Surrogate-model predictions (not calculations):

ML-r2SCAN with HSE06 band edges run on Au on GaN(000-1) (remark: this method failed a lab check) finished: n-type Schottky barrier height = 2.06 eV
ML-r2SCAN with HSE06 band edges run on TiSi/AlN(000-1) metal-semiconductor junction (remark: this method failed a lab check) finished: n-type Schottky barrier height = 2.15 eV
ML-r2SCAN with HSE06 band edges run on ZrNi/Si(001) metal-semiconductor junction, with H segregation (remark: this method failed a lab check) finished: n-type Schottky barrier height = 0.34 eV
ML-r2SCAN with HSE06 band edges run on TiNi/Si(110) metal-semiconductor junction, with Ti segregation (remark: this method failed a lab check) finished: n-type Schottky barrier height = 0.36 eV
ML-r2SCAN with HSE06 band edges run on La3Sn7/AlSb(001) metal-semiconductor junction (remark: this method failed a lab check) finished: n-type Schottky barrier height = 0.66 eV
ML-r2SCAN with HSE06 band edges run on Tl on GaN(000-1) (remark: this method failed a lab check) finished: n-type Schottky barrier height = 2.28 eV
ML-r2SCAN with HSE06 band edges run on TaIr/AlN(0001) metal-semiconductor junction (remark: this method failed a lab check) finished: n-type Schottky barrier height = 2.88 eV
ML-r2SCAN with HSE06 band edges run on NbAl3/AlSb(001) metal-semiconductor junction (remark: this method failed a lab check) finished: n-type Schottky barrier height = 0.88 eV
ML-r2SCAN with HSE06 band edges run on TiCu2Al/Ga2AsSb(110) metal-semiconductor junction (remark: this method failed a lab check) finished: n-type Schottky barrier height = -0.06 eV
ML-r2SCAN with HSE06 band edges run on ScRe2/InAlAs2(001) metal-semiconductor junction (remark: this method failed a lab check) finished: n-type Schottky barrier height = 0.37 eV
ML-r2SCAN with HSE06 band edges run on VRh3/AlP(001) metal-semiconductor junction (remark: this method failed a lab check) finished: n-type Schottky barrier height = 0.79 eV
ML-r2SCAN with HSE06 band edges run on Hf2Ga3/GaP(001) metal-semiconductor junction (remark: this method failed a lab check) finished: n-type Schottky barrier height = 1.06 eV
ML-r2SCAN with HSE06 band edges run on TiNi2Ga on SiGe(110) (remark: this method failed a lab check) finished: n-type Schottky barrier height = 0.55 eV
ML-r2SCAN with HSE06 band edges run on BaGe/Ge(110) metal-semiconductor junction (remark: this method failed a lab check) finished: n-type Schottky barrier height = 0.64 eV
ML-r2SCAN with HSE06 band edges run on Nb5Si3/6H-SiC(0001) metal-semiconductor junction (remark: this method failed a lab check) finished: n-type Schottky barrier height = 1.03 eV
ML-r2SCAN with HSE06 band edges run on Au3Zn on GaN(0001) (remark: this method failed a lab check) finished: n-type Schottky barrier height = 0.94 eV
ML-r2SCAN with HSE06 band edges run on WN/ZnTe(001) metal-semiconductor junction (remark: this method failed a lab check) finished: n-type Schottky barrier height = 1.23 eV
ML-r2SCAN with HSE06 band edges run on Hf3Rh5/ZnO(0001) metal-semiconductor junction (remark: this method failed a lab check) finished: n-type Schottky barrier height = -0.73 eV
ML-r2SCAN with HSE06 band edges run on NbMnGe/AlN(000-1) metal-semiconductor junction (remark: this method failed a lab check) finished: n-type Schottky barrier height = 2.75 eV
ML-r2SCAN with HSE06 band edges run on Zr2Si/ZnS(001) metal-semiconductor junction (remark: this method failed a lab check) finished: n-type Schottky barrier height = 0.98 eV
ML-r2SCAN with HSE06 band edges run on Pt2Si/CdSe(10-10) metal-semiconductor junction (remark: this method failed a lab check) finished: n-type Schottky barrier height = 0.10 eV
ML-r2SCAN with HSE06 band edges run on ScPd2Ga/H-terminated diamond(110) metal-semiconductor junction (remark: this method failed a lab check) finished: n-type Schottky barrier height = 4.86 eV
ML-r2SCAN with HSE06 band edges run on Nb3Ga2/GaN(000-1) metal-semiconductor junction (remark: this method failed a lab check) finished: n-type Schottky barrier height = 1.06 eV
ML-r2SCAN with HSE06 band edges run on Ni3Sn4/AlN(000-1) metal-semiconductor junction (remark: this method failed a lab check) finished: n-type Schottky barrier height = 3.05 eV